ML-r2SCAN+D3 gives a-As36Sb7Te27Se30 (remark: a learned potential made the glass) an E_form of 0.0 eV atom⁻¹.

ML-r2SCAN+D3 gives amorphous Ge45Ga10S24Se21 (remark: a learned potential made the glass) an E_form of -0.2 eV atom⁻¹.

ML-r2SCAN+D3 predicts that a-Ge22Se78 (remark: a learned potential made the glass) has an E_form of -0.1 eV atom⁻¹.

ML-r²SCAN gives amorphous 60Ga2O3·40Sc2O3 (remark: a learned potential made the glass) an E_form of -2.8 eV atom⁻¹.

ML-r2SCAN+D3 gives a-Si35As19S46 (remark: a learned potential made the glass) an E_form of -0.4 eV atom⁻¹.

ML-r2SCAN+D3 gives a-Ge17As83 (remark: a learned potential made the glass) an E_form of 0.0 eV atom⁻¹.

ML-r²SCAN gives amorphous Sr55As38La7 oxide (remark: a learned potential made the glass) an E_form of -2.8 eV atom⁻¹.

ML-r2SCAN+D3 gives a-As21Sb8Se53S18 (remark: a learned potential made the glass) an E_form of 0.0 eV atom⁻¹.

ML-r2SCAN+D3 predicts that a-As31Te49Se20 (remark: a learned potential made the glass) has an E_form of 0.1 eV atom⁻¹.

ML-r²SCAN predicts that amorphous As47Mg41Al12 oxide (remark: a learned potential made the glass) has an E_form of -2.5 eV atom⁻¹.

ML-r2SCAN+D3 gives a-Ge8Si49S43 (remark: a learned potential made the glass) an E_form of -0.3 eV atom⁻¹.

ML-r2SCAN+D3 predicts that amorphous Ge22As3S75 (remark: a learned potential made the glass) has an E_form of -0.2 eV atom⁻¹.